formula; symmetry; case; theory; result
Bi2BeTe4; R-3, No. 148; for T = 300 K; ML-r2SCAN meta-GGA; isotopically pure lattice thermal conductivity 1.15 W m-1 K-1
Ag3KTe3; R-3, No. 148; (10-11) slab; ML-r2SCAN meta-GGA; workfunction 4.54 eV